Values estimated by a neural network for known or invented materials (not first-principles results)

- LiMg6Ga2AlTe9 (Cm): ML-r2SCAN+rVV10 shifted to the HSE06 gap optical anisotropy Δn in the long-wavelength limit 0.054
- WMoTa2Na2O12 (R3): ML-r2SCAN shifted to the HSE06 gap optical anisotropy Δn in the long-wavelength limit 0.041
- TaPr3O4Br6 (P6_3/m): ML-r2SCAN+rVV10 shifted to the HSE06 gap optical anisotropy Δn in the long-wavelength limit 0.066
- Ag2W2O7 (P-1): ML-r2SCAN shifted to the HSE06 gap optical anisotropy Δn in the long-wavelength limit 0.132
- GeCl2 (C2/c): ML-r2SCAN+rVV10 shifted to the HSE06 gap optical anisotropy Δn in the long-wavelength limit 0.156
- C12H14Br2I4Mo2Pb (P2_1/c): ML-r2SCAN+rVV10 shifted to the HSE06 gap optical anisotropy Δn in the long-wavelength limit 0.088
- VSrF4 (Cmcm): ML-r2SCAN+U shifted to the HSE06 gap optical anisotropy Δn in the long-wavelength limit 0.0190
- PdRhSrO6 (P312): ML-r2SCAN shifted to the HSE06 gap optical anisotropy Δn in the long-wavelength limit 0.79
- V5O4(GaO3)2 (P21212): ML-r2SCAN+U shifted to the HSE06 gap optical anisotropy Δn in the long-wavelength limit 0.271
- HfCa3O6 (P2_1/c): ML-r2SCAN shifted to the HSE06 gap optical anisotropy Δn in the long-wavelength limit 0.080
- La2TlRb3Te6 (C2/m): ML-r2SCAN shifted to the HSE06 gap optical anisotropy Δn in the long-wavelength limit 0.31
- SnIn2Sr4S9 (P31c): ML-r2SCAN+rVV10 shifted to the HSE06 gap optical anisotropy Δn in the long-wavelength limit 0.032
- Pd3Ca2O8 (C2/m): ML-r2SCAN+U shifted to the HSE06 gap optical anisotropy Δn in the long-wavelength limit 0.228
- NbBaO2N (Pmc2_1): ML-r2SCAN shifted to the HSE06 gap optical anisotropy Δn in the long-wavelength limit 0.30
- Mg6O7F5 (Amm2): ML-r2SCAN+U shifted to the HSE06 gap optical anisotropy Δn in the long-wavelength limit 0.105
- MnCs2Br6 (P2_1/c): ML-r2SCAN+U+rVV10 shifted to the HSE06 gap optical anisotropy Δn in the long-wavelength limit 0.093